crystal & space group & system & method & remark & result \\
\hline
copper yttrium sulfide CuYS$_{2}$ & Pmc2$_{1}$ & - & ML-r²SCAN & - & electronic dielectric permittivity ε$_{el}$ (r2SCAN meta-GGA) 7.8 \\
MoMn3Ir4 & I4/mmm & - & ML-r²SCAN & - & shear modulus G 134 GPa \\
MgPdPt$_{3}$ intermetallic & P2$_{1}$/m & - & ML-r²SCAN & - & shear modulus G 66 GPa \\
strontium cadmium zinc antimonide SrCdZnSb$_{2}$ & P3m1 & (11$\bar{2}$0) surface plane & ML-r²SCAN & - & specific surface energy 0.5 J/m2 \\
SVPO & P$\bar{1}$ & Gd replacing Ag, at the defect's most favorable μ limit & ML-r²SCAN with HSE06 band edges & further charges may be stable & formation energy ΔE$_{f}$ with the Fermi level at the center of the bandgap 1.3 eV \\
Rb$_{6}$NiAs$_{3}$S$_{4}$ & P$\bar{6}$ & - & ML-r²SCAN & - & ΔE$_{f}$ -1.0 eV/atom \\
pentatantalum trisilicide & I4/mcm & - & ML-r²SCAN & - & average linear thermal expansion coefficient at 300 K 6 ×10⁻⁶ K⁻¹ \\
TaNi$_{3}$(001)/KH(100) Schottky contact & - & - & ML-r²SCAN+rVV10 with HSE06 band edges & this method failed a lab check & E$_{c}$ − E$_{F}$ at the interface 0.6 eV \\
sodium strontium hafnium chloride Na$_{2}$SrHfCl$_{8}$ & P$\bar{1}$ & - & ML-r²SCAN+rVV10 & - & effective hole mass 4 m_0 \\
MgY on β-Ga2O3(100) & - & - & ML-r²SCAN with HSE06 band edges & this method failed a lab check & E$_{c}$ − E$_{F}$ at the interface 0.0 eV \\
rubidium cerium zinc selenide RbCeZnSe$_{3}$ & Cmcm & - & ML-HSE & - & estimated energy band gap 3.1 eV \\
rubidium thallium telluride Rb$_{3}$TlTe$_{2}$ & Ibam & Te vacancy hopping, ion charge: -2, path: the easiest & ML-r²SCAN+rVV10 on a learned potential's paths & - & activation energy for migration 0.8 eV \\
manganese iron phosphide Mn$_{3}$FeP$_{2}$ & Pmc2$_{1}$ & (001) surface plane & ML-r²SCAN+rVV10 & - & work function φ 4.1 eV \\
Zn$_{2}$SeS & Pca2$_{1}$ & S monovacancy & ML-r²SCAN with HSE06 band edges & further charges may be stable & E(0/+) - E$_{VBM}$ 1.4 eV \\
Sc2GaCuNiAs & P-4m2 & (112) surface & ML-r²SCAN & - & specific surface energy 1.5 J/m2 \\
Sr2SnS3 & Immm & - & ML-r²SCAN & - & effective hole mass 0.4 m_0 \\
Y$_{2}$Ga$_{4}$Fe$_{4}$Pt$_{4}$Rh$_{11}$ & P$\bar{4}$2m & - & ML-r²SCAN & - & shear modulus G 73 GPa \\
radium uranium zirconium oxide Ra$_{2}$UZrO$_{6}$ & Fm$\bar{3}$m & - & ML-r²SCAN+U+rVV10 & - & estimated energy band gap 1.6 eV \\
hafnium niobium nitride Hf$_{3}$NbN & Cmcm & niobium–hafnium anti-site defect pair, charge: 0 & ML-r²SCAN & - & close anti-site pair energy 0.8 eV \\
YNi2Ge2 & I4/mmm & (110) surface & an ML model of the study of adsorption in HSE06+D4 (starting from r²SCAN's structures) & - & ΔE$_{ads}$ of O (HSE06-D4) -1.0 eV \\
barium strontium fluoride Ba$_{4}$SrF$_{10}$ & I4/m & temperature: 300 K & ML-r²SCAN & - & isotope-pure lattice thermal conductivity (LTC) 4 W m⁻¹ K⁻¹ \\
Hf$_{2}$Au/GaAs(110) interface & - & - & ML-r²SCAN with HSE06 band edges & this method failed a lab check & E$_{c}$ − E$_{F}$ at the interface 0.4 eV \\
Al(111)/Li$_{3}$As(10$\bar{1}$1) Schottky contact & - & - & ML-r²SCAN+rVV10 with HSE06 band edges & this method failed a lab check & E$_{c}$ − E$_{F}$ at the interface 0.1 eV \\
ZnO(11$\bar{2}$0) grown on hexagonal CdSe(0001)A & - & - & ML-r²SCAN+rVV10 & this method failed a lab check & separation work 0.9 J/m2 \\
Ag$_{3}$Zr$_{2}$Ti$_{2}$ intermetallic & Cmmm & - & ML-r²SCAN & - & estimated energy band gap 0.0 eV \\
C$_{6}$H$_{24}$I$_{2}$N$_{4}$O$_{2}$ (001) surface & P2$_{1}$/c & - & ML-r²SCAN+rVV10 & - & ionization potential 5.5 eV \\
strontium gold oxide SrAu$_{2}$O$_{4}$ & Cmcm & native Au interstitial, at the defect's most favorable μ limit & ML-r²SCAN with HSE06 band edges & further charges may be stable & formation energy ΔE$_{f}$ with the Fermi level at the center of the bandgap 3.2 eV \\
a-HfSiO$_{4}$ with a BaMo metal gate & - & - & ML-r²SCAN & a learned potential made the glass; this method failed a lab check & effective workfunction Φ$_{eff}$ 3.6 eV \\
As(0001) contact to monolayer BiOI & - & - & ML-r²SCAN+rVV10 with HSE06 band edges & this method failed a lab check & E$_{c}$ − E$_{F}$ at the interface -0.2 eV \\
In(101) coating on X1 oxyorthosilicate-type La$_{2}$SiO$_{5}$($\bar{1}$01) & - & - & ML-r²SCAN+rVV10 & this method failed a lab check & ideal work of separation (W$_{sep}$) 0.6 J/m2 \\
Cu(001) coating on antifluorite-type Li$_{2}$O(110) & - & - & ML-r²SCAN+rVV10 with HSE06 band edges & - & E$_{c}$ − E$_{F}$ at the interface 3.5 eV \\
non-crystalline titanium zirconium germanium tungsten oxide (Zr/(Ti+Zr+Ge+W) = 0.28, Ge/(Ti+Zr+Ge+W) = 0.22, W/(Ti+Zr+Ge+W) = 0.21) & - & - & ML-r²SCAN+rVV10 & a learned potential made the glass & Young's modulus 77 GPa \\